{"compound": "In0.375Al0.5Ga0.125N/In0.125Al0.5625Ga0.3125N interface on GaN(0001)", "method": "ML-HSE06 + spin-orbit coupling", "remark": "this method failed a lab check", "electron barrier from In0.375Al0.5Ga0.125N into In0.125Al0.5625Ga0.3125N [eV]": 0.78}
{"compound": "GaSb/Al0.875Ga0.125Sb interface on InAs(110)", "method": "ML-HSE06 + spin-orbit coupling", "remark": "this method failed a lab check", "electron barrier from GaSb into Al0.875Ga0.125Sb [eV]": 0.31}
{"compound": "Cd0.6875Mg0.3125S0.4375Se0.5625/Al0.6875Ga0.3125As0.4375Sb0.5625 interface on GaAs0.5Sb0.5(001)", "method": "ML-HSE06 + spin-orbit coupling", "remark": "this method failed a lab check", "electron barrier from Cd0.6875Mg0.3125S0.4375Se0.5625 into Al0.6875Ga0.3125As0.4375Sb0.5625 [eV]": 0.90}
{"compound": "Al0.9375Ga0.0625As0.9375Sb0.0625/ZnSe0.6875Te0.3125 on AlP(001)", "method": "ML-HSE06 + spin-orbit coupling", "remark": "this method failed a lab check", "electron barrier from Al0.9375Ga0.0625As0.9375Sb0.0625 into ZnSe0.6875Te0.3125 [eV]": 0.28}
{"compound": "InAs/In0.3125Ga0.6875As0.625Sb0.375 interface on GaSb(001)", "method": "ML-HSE06 + spin-orbit coupling", "remark": "this method failed a lab check", "electron barrier from InAs into In0.3125Ga0.6875As0.625Sb0.375 [eV]": 0.27}
{"compound": "In0.625Al0.0625Ga0.3125As/In0.4375Ga0.5625P interface on InP(001)", "method": "ML-HSE06 + spin-orbit coupling", "remark": "this method failed a lab check", "electron barrier from In0.625Al0.0625Ga0.3125As into In0.4375Ga0.5625P [eV]": 0.51}
{"compound": "Si0.4375Ge0.4375Sn0.125/In0.875Ga0.125P interface on In0.875Al0.125P(110)", "method": "ML-HSE06 + spin-orbit coupling", "remark": "this method failed a lab check", "electron barrier from Si0.4375Ge0.4375Sn0.125 into In0.875Ga0.125P [eV]": 0.12}
{"compound": "Zn0.625Mg0.375S0.875Se0.125/Ge0.9375Sn0.0625 interface on Ge(110)", "method": "ML-HSE06 + spin-orbit coupling", "remark": "this method failed a lab check", "electron barrier from Zn0.625Mg0.375S0.875Se0.125 into Ge0.9375Sn0.0625 [eV]": -0.24}
{"compound": "Si0.21875Ge0.78125/Si0.65625Ge0.34375 interface on Si(001)", "method": "ML-HSE06 + spin-orbit coupling", "remark": "this method failed a lab check", "electron barrier from Si0.21875Ge0.78125 into Si0.65625Ge0.34375 [eV]": -0.17}
{"compound": "In0.1875Ga0.8125As0.6875Sb0.3125/GaAs0.3125Sb0.6875 on InP(001)", "method": "ML-HSE06 + spin-orbit coupling", "remark": "this method failed a lab check", "electron barrier from In0.1875Ga0.8125As0.6875Sb0.3125 into GaAs0.3125Sb0.6875 [eV]": 0.34}
{"compound": "In0.1875Al0.8125As0.1875Sb0.8125/AlAs0.8125P0.1875 interface on AlAs0.25Sb0.75(001)", "method": "ML-HSE06 + spin-orbit coupling", "remark": "this method failed a lab check", "electron barrier from In0.1875Al0.8125As0.1875Sb0.8125 into AlAs0.8125P0.1875 [eV]": -0.64}
{"compound": "InAs/InAs0.5P0.25Sb0.25 interface on InP(001)", "method": "ML-HSE06 + spin-orbit coupling", "remark": "this method failed a lab check", "electron barrier from InAs into InAs0.5P0.25Sb0.25 [eV]": 0.19}
{"compound": "In0.875Ga0.125As/Al0.875Ga0.125As on InP(001)", "method": "ML-HSE06 + spin-orbit coupling", "remark": "this method failed a lab check", "electron barrier from In0.875Ga0.125As into Al0.875Ga0.125As [eV]": 0.82}
{"compound": "In0.25Al0.1875Ga0.5625As/GaAs0.3125P0.4375Sb0.25 interface on GaAs(110)", "method": "ML-HSE06 + spin-orbit coupling", "remark": "this method failed a lab check", "electron barrier from In0.25Al0.1875Ga0.5625As into GaAs0.3125P0.4375Sb0.25 [eV]": 0.25}
{"compound": "Zn0.3125Cd0.6875Se/GaAs0.3125Sb0.6875 interface on In0.55Ga0.45As(001)", "method": "ML-HSE06 + spin-orbit coupling", "remark": "this method failed a lab check", "electron barrier from Zn0.3125Cd0.6875Se into GaAs0.3125Sb0.6875 [eV]": 0.45}
{"compound": "GaP/CdSe on InP(001)", "method": "ML-HSE06 + spin-orbit coupling", "remark": "this method failed a lab check", "electron barrier from GaP into CdSe [eV]": -0.41}
{"compound": "In0.6875Al0.3125P/Si0.53125Ge0.46875 on Si0.875Sn0.125(001)", "method": "ML-HSE06 + spin-orbit coupling", "remark": "this method failed a lab check", "electron barrier from In0.6875Al0.3125P into Si0.53125Ge0.46875 [eV]": -0.40}
{"compound": "Hg0.6875Mg0.3125Se0.625Te0.375/In0.875Al0.125As interface on GaSb(001)", "method": "ML-HSE06 + spin-orbit coupling", "remark": "this method failed a lab check", "electron barrier from Hg0.6875Mg0.3125Se0.625Te0.375 into In0.875Al0.125As [eV]": 0.09}
{"compound": "MgS0.4375Te0.5625/Hg0.1875Zn0.8125Se0.875Te0.125 interface on ZnTe(001)", "method": "ML-HSE06 + spin-orbit coupling", "remark": "this method failed a lab check", "electron barrier from MgS0.4375Te0.5625 into Hg0.1875Zn0.8125Se0.875Te0.125 [eV]": -1.25}
{"compound": "CdS0.75Te0.25/In0.0625Ga0.9375Sb on GaSb(001)", "method": "ML-HSE06 + spin-orbit coupling", "remark": "this method failed a lab check", "electron barrier from CdS0.75Te0.25 into In0.0625Ga0.9375Sb [eV]": 0.44}
{"compound": "Ge/GaAs0.5P0.375Sb0.125 interface on GaAs(001)", "method": "ML-HSE06 + spin-orbit coupling", "remark": "this method failed a lab check", "electron barrier from Ge into GaAs0.5P0.375Sb0.125 [eV]": 0.18}
{"compound": "Ge0.875Sn0.125/In0.5Al0.5As0.0625P0.9375 on GaP(001)", "method": "ML-HSE06 + spin-orbit coupling", "remark": "this method failed a lab check", "electron barrier from Ge0.875Sn0.125 into In0.5Al0.5As0.0625P0.9375 [eV]": 0.10}
{"compound": "In0.1875Al0.0625Ga0.75As/GaAs interface on Ge0.9375Sn0.0625(110)", "method": "ML-HSE06 + spin-orbit coupling", "remark": "this method failed a lab check", "electron barrier from In0.1875Al0.0625Ga0.75As into GaAs [eV]": 0.05}
{"compound": "In0.5625Ga0.4375As/Al0.75Ga0.25P0.6875Sb0.3125 on GaP(001)", "method": "ML-HSE06 + spin-orbit coupling", "remark": "this method failed a lab check", "electron barrier from In0.5625Ga0.4375As into Al0.75Ga0.25P0.6875Sb0.3125 [eV]": 0.13}
{"compound": "GaSb/Al0.5Ga0.5As0.25Sb0.75 interface on InP(110)", "method": "ML-HSE06 + spin-orbit coupling", "remark": "this method failed a lab check", "electron barrier from GaSb into Al0.5Ga0.5As0.25Sb0.75 [eV]": 0.13}
{"compound": "In0.125Al0.375Ga0.5N/In0.0625Al0.1875Ga0.75N interface on Mg0.0625Zn0.9375O(0001)", "method": "ML-HSE06 + spin-orbit coupling", "remark": "this method failed a lab check", "electron barrier from In0.125Al0.375Ga0.5N into In0.0625Al0.1875Ga0.75N [eV]": -0.04}
{"compound": "In0.375Ga0.625As0.875Sb0.125/In0.5Al0.5As interface on GaAs(001)", "method": "ML-HSE06 + spin-orbit coupling", "remark": "this method failed a lab check", "electron barrier from In0.375Ga0.625As0.875Sb0.125 into In0.5Al0.5As [eV]": 0.44}
{"compound": "GaN/In0.125Al0.125Ga0.75N interface on AlN(0001)", "method": "ML-HSE06 + spin-orbit coupling", "remark": "this method failed a lab check", "electron barrier from GaN into In0.125Al0.125Ga0.75N [eV]": -0.28}
{"compound": "ZnSe/ZnS0.25Se0.75 on ZnS0.5Se0.5(001)", "method": "ML-HSE06 + spin-orbit coupling", "remark": "this method failed a lab check", "electron barrier from ZnSe into ZnS0.25Se0.75 [eV]": 0.01}
{"compound": "In0.25Ga0.75As0.3125Sb0.6875/AlSb0.5625P0.4375 interface on InP(001)", "method": "ML-HSE06 + spin-orbit coupling", "remark": "this method failed a lab check", "electron barrier from In0.25Ga0.75As0.3125Sb0.6875 into AlSb0.5625P0.4375 [eV]": 0.19}
{"compound": "In0.625Ga0.375As/AlAs0.1875Sb0.8125 interface on InP(001)", "method": "ML-HSE06 + spin-orbit coupling", "remark": "this method failed a lab check", "electron barrier from In0.625Ga0.375As into AlAs0.1875Sb0.8125 [eV]": 0.95}
{"compound": "Al0.5Ga0.5Sb/In0.5625Ga0.4375As0.8125Sb0.1875 interface on GaSb(001)", "method": "ML-HSE06 + spin-orbit coupling", "remark": "this method failed a lab check", "electron barrier from Al0.5Ga0.5Sb into In0.5625Ga0.4375As0.8125Sb0.1875 [eV]": -1.18}